SrMg2Cu2Hg2PdF16 (Cc); ML-r2SCAN (remark: without LO-TO splitting); highest phonon wavenumber at q = 0 (without LO–TO splitting): 550 1/cm
GaGeSi2N5 (P2_1/c); ML-r2SCAN (remark: without LO-TO splitting); highest phonon wavenumber at q = 0 (without LO–TO splitting): 1057 1/cm
In2AgMo2Se6 (I-42d); ML-r2SCAN (remark: without LO-TO splitting); highest phonon wavenumber at q = 0 (without LO–TO splitting): 274 1/cm
Mg2Ti3O8 (P31c); ML-r2SCAN (remark: without LO-TO splitting); highest phonon wavenumber at q = 0 (without LO–TO splitting): 753 1/cm
Sr3YNi4B4Rh8 (P-6m2); ML-r2SCAN (remark: without LO-TO splitting); highest phonon wavenumber at q = 0 (without LO–TO splitting): 553 1/cm
Ni2Co3O8 (Imm2); ML-r2SCAN (remark: without LO-TO splitting); highest phonon wavenumber at q = 0 (without LO–TO splitting): 692 1/cm
ZnMoN2 (P6_3/mmc); ML-r2SCAN (remark: without LO-TO splitting); highest phonon wavenumber at q = 0 (without LO–TO splitting): 749 1/cm
Sm2MgO4 (Pbam); ML-HSE06 (remark: without LO-TO splitting); highest phonon wavenumber at q = 0 (without LO–TO splitting): 614 1/cm
Y2Si3O8 (C2/m); ML-r2SCAN+U (remark: without LO-TO splitting); highest phonon wavenumber at q = 0 (without LO–TO splitting): 950 1/cm
Ba6CdZr(BO3)6 (R-3); ML-r2SCAN (remark: without LO-TO splitting); highest phonon wavenumber at q = 0 (without LO–TO splitting): 1312 1/cm
Rb2Ge4O9 (P6_3/m); ML-r2SCAN (remark: without LO-TO splitting); highest phonon wavenumber at q = 0 (without LO–TO splitting): 959 1/cm
Eu2Re6S11 (R-3c); ML-r2SCAN (remark: without LO-TO splitting); highest phonon wavenumber at q = 0 (without LO–TO splitting): 447 1/cm
AgCuGeTe3 (Cc); ML-r2SCAN (remark: without LO-TO splitting); highest phonon wavenumber at q = 0 (without LO–TO splitting): 223 1/cm
Te7Pt5Rh15 (R-3); ML-r2SCAN (remark: without LO-TO splitting); highest phonon wavenumber at q = 0 (without LO–TO splitting): 218 1/cm
lanthanum orthovanadate (LaVO4) (C2/m); ML-r2SCANh (remark: without LO-TO splitting); highest phonon wavenumber at q = 0 (without LO–TO splitting): 956 1/cm
Ba4Mn3S10 (Cmce); ML-r2SCAN+U (remark: without LO-TO splitting); highest phonon wavenumber at q = 0 (without LO–TO splitting): 412 1/cm